Approximate values from a learned model for materials that may not exist (not calculations):

TaIr3 (space group No. 139) | ML-r2SCAN | vibrational free energy (600 K): -169 meV/atom